# Neural-network predictions for possibly hypothetical materials

orthorhombic AlGaN2(010) [wurtzite (10-10)]/monoclinic ScTaO4(010) heterointerface by ML-r²SCAN+rVV10 with HSE06 band edges => valence-band offset (AlGaN2 minus ScTaO4) 1.9 eV
I41/amd BaCu2O2(001) on Pn-3m SiC2N4(111) by ML-r²SCAN+rVV10 with HSE06 band edges => valence-band offset (BaCu2O2 minus SiC2N4) 1.9 eV
tetragonal ZnSnAs2(101)/ferroelectric orthorhombic HfO2(100) heterointerface by ML-r²SCAN+rVV10 with HSE06 band edges => valence-band offset (ZnSnAs2 minus HfO2) 3.9 eV
cubic InAs(110)/cubic Si(111) heterointerface, fit 2 by ML-r²SCAN+rVV10 with HSE06 band edges => valence-band offset (InAs minus Si) -0.2 eV
cubic RbBr(110)/rhombohedral Bi2Se3(0001) heterointerface by ML-r²SCAN+rVV10 with HSE06 band edges => valence-band offset (RbBr minus Bi2Se3) -0.9 eV
Pnnm FeAs2(010) on P63/m Ba4Ta2O9(0001) by ML-r²SCAN+rVV10 with HSE06 band edges => valence-band offset (FeAs2 minus Ba4Ta2O9) -0.2 eV
Fm-3m CaO(100) on Pnma Sr3SiO(100) by ML-r²SCAN+rVV10 with HSE06 band edges => valence-band offset (CaO minus Sr3SiO) -3.9 eV
tetragonal InGaP2(112) [zincblende (110)]/orthorhombic Ta3N5(001) heterointerface by ML-r²SCAN+rVV10 with HSE06 band edges => valence-band offset (InGaP2 minus Ta3N5) 0.9 eV
cubic ZnSe(111)A/fergusonite GdNbO4(22-1) heterointerface by ML-r²SCAN+rVV10 with HSE06 band edges (remark: 4f levels left out) => valence-band offset (ZnSe minus GdNbO4) 2.8 eV
cubic RbF(100)/orthorhombic YCuS2(100) heterointerface by ML-r²SCAN+rVV10 with HSE06 band edges => valence-band offset (RbF minus YCuS2) -4.0 eV
fergusonite PrNbO4(010)/cubic PbS(100) heterointerface by ML-r²SCAN+rVV10 with HSE06 band edges (remark: 4f levels left out) => valence-band offset (PrNbO4 minus PbS) -3.4 eV
cubic K2O(111)/trigonal Ge2Sb2Te5(0001) heterointerface by ML-r²SCAN+rVV10 with HSE06 band edges => valence-band offset (K2O minus Ge2Sb2Te5) -0.2 eV